According to ML-r²SCAN+D3, a-Ga0.16Si0.16As0.05Se0.63 (remark: a learned potential made the glass) has a predicted gap without tail states of 1.95 eV.

According to ML-r²SCAN+D3, a-Ge0.14Si0.21Te0.27Se0.38 (remark: a learned potential made the glass) has a predicted gap without tail states of 1.52 eV.

According to ML-r2SCAN, a-SiTaYOxNy (Si:Ta:Y = 41:40:19, O:N = 82:18) (remark: a learned potential made the glass) has a predicted gap with tail states of 3.05 eV.

According to ML-HSE06, a-Nb0.26B0.11Te0.47Se0.16 (remark: a learned potential made the glass) has a predicted gap without tail states of 1.70 eV.